Estimated by a model fitted to DFT

Q: What does ML-predicted r²SCAN+rVV10 give for Al (100) [Fm3̄m]/LaZn₅ (101̄0) [P6/mmm]?
A: The work of separation is 2.34 J/m².

Task: estimate the ML-predicted r²SCAN+rVV10 result for P63/mmc Os(10-10) on P42/mnm SnO2(110) (remark: this method failed a lab check: work of separation).
Answer: work of separation 1.84 J/m²

Task: estimate the ML-predicted r²SCAN+rVV10 result for R-3m RbLuSe2(10-14) on I4/mmm La2O2Te(103).
Answer: work of separation 1.06 J/m²

Task: estimate the ML-predicted r²SCAN+rVV10 result for Ce(001) on SnO2(110) (rutile structure) (remark: this method failed a lab check: a work of adhesion's change between two substrates).
Answer: work of separation 3.27 J/m²